Estimates from a network trained on simulations for possibly hypothetical materials (not calculations)

ML-r2SCAN+rVV10 run on P63/mmc WSe2(0001)/Fm-3m PaAs(100) interface (remark: this method failed a lab check) finished: separation work = 0.7 J m⁻²